Machine-learning estimates, not calculations

Calculations on Sb at a site normally held by Ge with one C atom in an interstitial position as its nearest neighbour in diamond-cubic Ge (Fd-3m) with surrogate HSE06 (remark: shallow levels aren't counted) yield a transition level below conduction band (+1/0) of 0.32 eV. With surrogate r2SCAN, we obtain for the +1 state of vacancy-assisted Te on C sites (with V_C) in diamond an activation energy for migration of 10.65 eV. Calculations on vacancy-assisted Ta on Ga sites (with V_Ga), q = +1 in zinc-blende GaSb with ML-r2SCAN yield a migration barrier of 1.84 eV. With ML-HSE06, we obtain for a complex of substitutional Sr on the Y sublattice and a K atom at an interstitial site in cubic Y2O3 (Ia-3) a pair binding energy (Sr_Y(-1) + K_i(+1) → Sr_Y–K_i(0)) of 0.4 eV. With ML-predicted HSE06, we obtain for a Na_i interstitial beside Bi on the Si site in c-Si an energy gain upon Bi_Si(+1) + Na_i(+1) → Bi_Si–Na_i(+2) of -0.34 eV. Calculations on the Cl_O-V_Ge complex in alpha-quartz GeO2 with ML-estimated HSE06 (remark: shallow levels aren't counted) yield a CBM-referenced depth of ε(0/-1) of 1.96 eV. With ML-predicted r2SCAN, we obtain for interstitial Zr atoms with charge +2 in BeO (P63mc) (wurtzite) an energy barrier for diffusion (excluding formation) of 1.5 eV. With estimated HSE06, we obtain for the Te_N substitutional defect and a single Be atom replacing Al on neighbouring sites in wurtzite AlN (P63mc) (remark: shallow levels aren't counted) a location of ε(+1/0) above the valence band edge of 1.41 eV.